Output of a DFT surrogate for known or invented materials.

ML-r2SCAN run on Ta₃Si(221) surface in Pm3̄n finished: work function = 3.90 eV